Machine-learning estimates for possibly hypothetical materials (not simulated directly):

- YTi3N5 [Pbam], N on Y's site: ML-HSE06 hybrid DFT (remark: further charges may be stable) (+1/0) donor level above the valence band 0.54 eV
- RhSiTe [P21/c], (100) surface: ML-RPBE DFT (RPBE) adsorption energy for H* 0.05 eV
- BaSrGe3 [Cmmm], Sr migration by the interstitial mechanism, path: the easiest: ML-r2SCAN on a learned potential's paths migration energy barrier 0.36 eV
- ThMgAsN [R-3m], neutral Th vacancy, Th-rich: ML-r2SCAN meta-GGA formation enthalpy 8.91 eV